Estimated by a model fitted to DFT

crystal & space group & system & theory & remark & transition level above valence band (-1/-2) [eV] \\
\hline
monoclinic HfO2 & P21/c & Y on Hf's site next to interstitial Mn & surrogate HSE & shallow levels aren't counted & 4.66 \\